Estimates from a network trained on simulations for possibly hypothetical materials (not first-principles results):

At the ML-DFT-r2SCAN level, a neutral missing lithium atom in InAuLi₂ [F4̄3m] (Li-rich conditions) shows an E_form of 1.0 eV. According to ML-r2SCAN+rVV10 with HSE06 band edges, Ni(001) on Y2Si2O7(110) (thortveitite structure) has an electron injection barrier of 2.5 eV. According to ML-DFT-r2SCAN, P and N on each other's sites in Li2PO2N [Cmc21] (charge: 0) has an antisite pair formation energy (nearby sites) of 7.8 eV. At the ML-DFT-r2SCAN level, the (101̄) surface plane of IrCrHgO₆ [C2] shows a specific surface energy of 0.7 J m⁻². According to ML-r2SCAN+rVV10, Cu2(dobdc) (C₈H₂Cu₂O₆) has a m_e* of 6 m_0. At the ML-DFT-r2SCAN level, Ti3TaN [Cmcm] shows a rigidity modulus of 84 GPa. At the ML-DFT-r2SCAN level, the (201) surface of Ba15SrCa4 [P4/mmm] shows a specific surface energy of 0.3 J m⁻². At the ML-r2SCAN+rVV10 level, C₁₄H₁₁N₃S₂ [P1̄] shows a hole mass of 7 m_0.